Surrogate-model predictions

{"compound": "Fm-3m HfN(100)/P-3m1 MgO2H2(0001) interface", "method": "ML-estimated r2SCAN+rVV10", "remark": "this method failed a lab check: work of separation", "work of separation [J/m²]": 0.7}
{"compound": "P-3m1 Ta2C(0001) on Imm2 Cu2GeTe3(121)", "method": "ML-estimated r2SCAN+rVV10", "work of separation [J/m²]": 2.9}
{"compound": "CuAu(101) on Ti-ended Ti5Si3(10−11) (Mn5Si3 structure)", "method": "ML-estimated r2SCAN+rVV10", "remark": "this method has passed no lab check, and failed one on pairs that react", "work of separation [J/m²]": 3.3}
{"compound": "R-3m PtCoO2(01-12)/Fm-3m Yb(111) interface", "method": "ML-estimated r2SCAN+rVV10", "work of separation [J/m²]": 3}
{"compound": "Ni(001)/V2C(111) (ζ-Fe2N structure)", "method": "ML-estimated r2SCAN+rVV10", "remark": "this method has passed no lab check, and failed one on pairs that react", "work of separation [J/m²]": 4.1}
{"compound": "Pm-3m TbZn(110) on Pm-3m ZrRu(100)", "method": "ML-estimated r2SCAN+rVV10", "work of separation [J/m²]": 3.7}
{"compound": "Pnma Ca2Si(011)/Fddd Sc2S3(001) interface", "method": "ML-estimated r2SCAN+rVV10", "work of separation [J/m²]": 1.7}
{"compound": "Pnma Ni2Ge(001)/P2/c InNbO4(010) interface", "method": "ML-estimated r2SCAN+rVV10", "remark": "this method failed a lab check: work of separation", "work of separation [J/m²]": 1.5}
{"compound": "Pm-3m CoAl(100) on Immm V3B4(110)", "method": "ML-estimated r2SCAN+rVV10", "work of separation [J/m²]": 5.3}
{"compound": "Pmmn RuB2(110)/Cc Cu2SiSe3(010) interface", "method": "ML-estimated r2SCAN+rVV10", "remark": "this method failed a lab check: work of separation", "work of separation [J/m²]": 1.8}
{"compound": "NiAl(110)/ZrO2(210) (polar orthorhombic hafnia structure)", "method": "ML-estimated r2SCAN+rVV10", "remark": "this method failed a lab check: a work of adhesion's change between two substrates", "work of separation [J/m²]": 1.1}
{"compound": "Fm-3m HfN(100)/P63/mmc Sm(0001) interface", "method": "ML-estimated r2SCAN+rVV10", "work of separation [J/m²]": 2.1}